ML estimates for materials that may not exist (not simulated directly).

ML-r2SCAN run on Ra3SrCa2Cu2O8 in I4/mmm finished: band-gap shift per unit pressure = 8 meV/GPa
ML-r2SCAN run on Cu1 Mg3 O12 P2 Te1 in F-43m, no. 216 finished: band-gap shift per unit pressure = 7 meV/GPa
ML-r²SCAN+rVV10 run on HgCd7Se8 in F-43m finished: band-gap shift per unit pressure = 37 meV/GPa
ML-r2SCAN run on Ba6 O11 Ta2 in P1, no. 1 finished: band-gap shift per unit pressure = 23 meV/GPa